crystal; method; remark; result
a-Ge–As–Sb–Te (13 at.% Ge, 32 at.% As, 9 at.% Sb and 46 at.% Te); ML-DFT-HSE06; a learned potential made the glass; predicted electronic band gap ignoring tail states 1.36 eV
a-TiPOx (Ti:P = 73:27); ML-DFT-r2SCAN; a learned potential made the glass; ε(0) 18.0